La(111) on ZrO2(111) (baddeleyite structure) by ML-r2SCAN+rVV10 => spacing 1.70 Å
Pt(111) on YF3(010) (β-YF3 structure) by ML-r2SCAN+rVV10 => spacing 2.61 Å
V(110) on Nb2O5(111) (B-type pentoxide structure) by ML-r2SCAN+rVV10 => spacing 1.01 Å
CuZn(110) on SnO2(110) (rutile structure) by ML-r2SCAN+rVV10 => spacing 1.60 Å
rock salt-structured TiN(110)–TiAl(101) interface by ML-r2SCAN+rVV10 => spacing 1.92 Å
FeSi-structured RhSi(001)–La(001) interface by ML-r2SCAN+rVV10 => spacing 2.05 Å
Sb(0001) on LaGaO3(010) (orthorhombic perovskite structure) by ML-r2SCAN+rVV10 => spacing 1.53 Å
Ir(111) on IrSi(011) (MnP structure) by ML-r2SCAN+rVV10 => spacing 1.87 Å
Sn-terminated orthorhombic perovskite-structured CaSnO3(010)–NiAl(110) interface by ML-r2SCAN+rVV10 => spacing 1.71 Å
CuZn(110) on W2C(101) (ζ-Fe2N structure) by ML-r2SCAN+rVV10 => spacing 1.87 Å
rock salt-structured HfC(110)–Ag(111) interface by ML-r2SCAN+rVV10 => spacing 2.23 Å
rock salt-structured ZrN(110)–Ir(001) interface by ML-r2SCAN+rVV10 => spacing 2.13 Å
Nb-terminated aluminium diboride-structured NbB2(0001)–Fe(110) interface by ML-r2SCAN+rVV10 => spacing 2.22 Å
berlinite-structured GaPO4(01−12)–Rh(111) interface by ML-r2SCAN+rVV10 => spacing 1.96 Å
Ti-terminated aluminium diboride-structured TiB2(0001)–Ag(111) interface by ML-r2SCAN+rVV10 => spacing 2.41 Å
Mo-terminated A15-structured Mo3Si(001)–Nb(110) interface by ML-r2SCAN+rVV10 => spacing 1.90 Å